Surrogate-model predictions for real and hypothetical materials.

Compound & Space group & Case & Functional & Remark & Result \\
\hline
gadolinium oxide (Gd$_2$O$_3$) & Ia-3, No. 206 & neutral point defect $\mathrm{V_{Gd}}$, Gd-rich regime & ML-r2SCAN & - & energy of formation 13.59 eV \\
amorphous 28.2La$_2$O$_3$–52.6SiO$_2$–19.2HfO$_2$ (mol%) & - & - & ML-r²SCAN+rVV10 & a learned potential made the glass & density ρ 5.35 g cm⁻³ \\
CaPdP$_2$O$_7$ & Imma, No. 74 & point defect $\mathrm{Bi_{Ca}}$, growth conditions giving the lowest defect formation energy & ML-r²SCAN with HSE06 band edges & further charges may be stable & formation energy for E$_F$ in the middle of the band gap 1.03 eV \\
ScZn/Ge(100) & - & - & ML-r2SCAN & - & areal energy density of the interface -0.55 J/m2 \\
HgCd$_3$TeSe$_3$ (111) surface & P-1, No. 2 & - & ML-r2SCAN & - & E$_{vac}$ − E$_{VBM}$ 5.72 eV \\
a-Ga$_{0.65}$Al$_{0.21}$B$_{0.14}$O$_{1.265}$N$_{0.156}$ & - & - & ML-r2SCAN & a learned potential made the glass & DC dielectric constant 10.0 \\
β-Al$_{1.25}$In$_{0.5}$Ga$_{0.25}$O$_3$/β-Al$_{1.5}$Ga$_{0.5}$O$_3$ on a (010) β-Ga$_2$O$_3$ substrate & - & - & an ML model of a dielectric-dependent hybrid with spin–orbit coupling & this method failed a lab check & valence band offset (β-Al$_{1.25}$In$_{0.5}$Ga$_{0.25}$O$_3$ relative to β-Al$_{1.5}$Ga$_{0.5}$O$_3$) -0.02 eV \\
amorphous Y0.7Ti0.3O1.2N0.3 on GaN & - & - & ML-r²SCAN with hybrid band edges & a learned potential made the glass; this method failed a lab check & electron barrier height 1.08 eV \\